Surrogate-model predictions

HfZrO4 in Pc, Be_Hf-H_i complex, an ordered alloy | ML-HSE06 (remark: shallow levels aren't counted) | thermodynamic charge transition level (+2/+1) from the valence band 0.62 eV
GaAs, Ta_Ga–V_Ga pair in the -4 charge state, zinc-blende | ML-HSE06 | migration barrier 2.14 eV
rock-salt MgO, S at a site normally held by O next to one Ga atom in place of a host Mg atom | ML-HSE06 | E_B (neutral) 0.62 eV
alpha-quartz SiO2 in P3221, Lu at a site normally held by Si directly beside an extra Na atom between lattice sites | ML-HSE06 | energy gain upon Lu_Si(0) + Na_i(+1) → Lu_Si–Na_i(+1) 0.63 eV
Cu2O in Pn-3m, substitutional Hf on the Cu sublattice next to W at a Cu site | ML-estimated HSE06 | neutral complex dissociation energy 0.71 eV
A-La2O3, N_O substitutional defect next to a single Na interstitial | ML-predicted HSE06 | equilibrium binding energy at mid-gap 0.28 eV
BeO in P63mc, Se_i with charge +2, wurtzite | ML-HSE06 | activation energy for migration 2.21 eV
monoclinic HfO2 in P21/c, Na at a site normally held by Hf as a nearest neighbour of the Ca-on-Hf substitution | estimated HSE06 (remark: shallow levels aren't counted) | 0/-1 ionization level above the VBM 0.88 eV
SiC in P63mc, diffusing As interstitials in the -1 charge state, 4H | ML-estimated HSE06 | rate-limiting migration barrier 1.92 eV
wurtzite AlN in P63mc, nearest-neighbor pair of a V_N vacancy and Mn at an Al site | ML-predicted HSE06 | fixed-charge binding energy (q = 0) 1.52 eV
wurtzite GaN, S on the N sublattice immediately neighbouring interstitial Co | ML-predicted HSE06 (remark: shallow levels aren't counted) | transition level above valence band (+3/+2) 0.66 eV
diamond (C), nearest-neighbour pair of substitutional S on the C site and interstitial Cr | estimated HSE06 (remark: shallow levels aren't counted) | thermodynamic charge transition level (-1/-2) from the valence band 5.28 eV
germanium, Ga_Ge-Pd_Ge pair | ML-estimated HSE06 (remark: shallow levels aren't counted) | transition level above valence band (0/-1) 0.33 eV
bulk hexagonal BN, P occupying one B site immediately neighbouring substitutional C on the B site | surrogate HSE06 (remark: shallow levels aren't counted) | +2/+1 level relative to the VBM 1.99 eV
ZrO2 in P42/nmc, Zn substituting Zr and migrating via a Zr vacancy in the -6 charge state, tetragonal | estimated HSE06 | migration barrier 2.65 eV
rhombohedral YOF, 0 state of interstitially diffusing Nb | surrogate r2SCAN | diffusion barrier 1.55 eV